All values below are estimates from a machine-learned model of what the named method would give, not calculations or measurements. Some random noise has been added.

If ML-estimated HSE06 is used for a single Co adatom next to a vacant Mo site in monolayer MoSe2, the resulting binding energy (drop in energy from two distant neutral defects to one neutral pair) is 4.4 eV.
Property: pair binding energy; system: one Co atom adsorbed on the sheet in the first coordination shell of an adsorbed Ta atom in monolayer MoS2 (remark: all defects neutral); ML-estimated HSE06 value: 0.93 eV.
For the 1NN complex of a single Na interstitial with the Pd_i defect in fluorite CeO2, we find the ML-estimated HSE06 pair binding strength (energy by which the neutral pair lies below its separate neutral constituents) to be 1.05 eV.
Here the neutral-pair binding energy (positive when the pair is more stable than its separate neutral parts) for a single Cu interstitial directly beside one N atom in place of a host O atom in La2O3 (P-3m1) is given by ML-estimated HSE06 as 3.87 eV.
Q: What is the ML-estimated HSE06 association energy (energy released on pairing, with all species neutral) for the first-neighbour pair formed by Mn occupying one In site and Sb on the In sublattice in bixbyite In2O3? A: 0.0 eV.
System: CdTe with Ba at a site normally held by Cd sitting right next to a single Te vacancy (remark: all defects neutral); functional: ML-estimated HSE06; defect-pair binding energy: about 0.8 eV.
